# Machine-learning estimates (not simulated directly)

## F2HO4PZr (Pbcm, orthorhombic)
ML-r2SCAN results
hole effective mass mp*: 4.1 m_e